Approximate values from a learned model (not calculations)

formula  symmetry  theory  remark  top optical phonon [cm⁻¹]
Sr3Li8Pu4Pb9S24  C2/m  ML-r2SCAN+rVV10  without LO-TO splitting  380
Li2 Ni5 O22 U3 Zn6  R-3m, No. 166  ML-r2SCAN+U  without LO-TO splitting  729
As1 Ca1 O3  P1, No. 1  ML-DFT-r2SCAN  without LO-TO splitting  866
O6 Pb1 Si2  P-31m, No. 162  ML-B3LYP  without LO-TO splitting  829
Ta4Pt5Ge5  Cmm2  ML-DFT-r2SCAN  without LO-TO splitting  264
CuSb31O48  P1  ML-PBE0  without LO-TO splitting  762
Na3BiSe3  I-43m  ML-r2SCAN+rVV10  without LO-TO splitting  206
La3 O6 Pd1  R-3, No. 148  ML-DFT-r2SCAN  without LO-TO splitting  563
Hg1 Li2 S2 Se2 Si1  Fmm2, No. 42  ML-DFT-r2SCAN  without LO-TO splitting  503
As1 Mn1 Ni1  P4/nmm, No. 129  ML-DFT-r2SCAN  without LO-TO splitting  264
As4 Si11  Pmma, No. 51  ML-DFT-r2SCAN  without LO-TO splitting  509
Cr2 O12 Pt2 Ti1 Zr1  P-1, No. 2  ML-DFT-r2SCAN  without LO-TO splitting  755
Ag1 Al1 Hg2 Se4  I-42m, No. 121  ML-r2SCAN+rVV10  without LO-TO splitting  356
Ag1 Mg1 Zn1  Imma, No. 74  ML-DFT-r2SCAN  without LO-TO splitting  259
Ba2 S6 V1 Y3  C2/c, No. 15  ML-DFT-r2SCAN  without LO-TO splitting  301
Mg3In2Au  C2/m  ML-DFT-r2SCAN  without LO-TO splitting  239
Au1 Cu1 Fe2 O4  Pc, No. 7  ML-DFT-r2SCAN  without LO-TO splitting  697
Ra7 S16 Se8 Sr1  P-42_1m, No. 113  ML-r2SCAN+rVV10  without LO-TO splitting  421
TiSeO4·H2O  P2_1/c, No. 14  ML-DFT-r2SCAN  without LO-TO splitting  3530
Sr3CaS4  Cmmm  ML-r2SCAN+rVV10  without LO-TO splitting  269
As2 Br1 Li1 Zr2  R3m, No. 160  ML-DFT-r2SCAN  without LO-TO splitting  344
Li4ZrNp2UN8  P-1  ML-DFT-r2SCAN  without LO-TO splitting  708
Ba3 S6 U1 V1  R-3c, No. 167  ML-r2SCAN+rVV10  without LO-TO splitting  318
Al1 F4 S1 Sm1  P-1, No. 2  ML-r2SCAN+rVV10  without LO-TO splitting  683